These calculated values have been blurred a little, so none is exact

crystal; case; theory; result
germanium; complex formed by a substitutional arsenic dopant and a substitutional sulfur dopant (As_Ge–S_Ge); approximate HSE; binding energy Eb ((As_Ge-S_Ge)^+1 from As_Ge^+1 + S_Ge^0, isolated defects minus complex) 0.95 eV
monoclinic hafnium(IV) oxide; complex formed by carbon at the oxygen position and niobium at the hafnium position (C_O–Nb_Hf); approximate HSE; binding energy Eb ((C_O-Nb_Hf)^+4 from C_O^+3 + Nb_Hf^+1, isolated defects minus complex) -0.38 eV
hafnon (hafnium(IV) silicate); complex formed by nitrogen at the oxygen position and an oxygen vacancy (N_O–V_O); approximate HSE; binding energy Eb (neutral defects, isolated defects minus complex) 1.05 eV
gallium mononitride; complex formed by beryllium at the gallium position and the beryllium interstitial (Be_Ga–Be_i); approximate HSE; binding energy Eb (EF at the VBM, isolated defects minus complex) 1.62 eV